Within ML-HSE06 on a learned potential's paths, O vacancy hopping in BiGaO₃ (P6₃/mmc) (ion charge: -2, path: the easiest) is found to have an activation energy for migration of 0.66 eV.
YMo₂Al₂₀ (Fd-3m) was studied in ML-r²SCAN (remark: without LO-TO splitting), where its highest Γ-point phonon frequency equals 422 1/cm.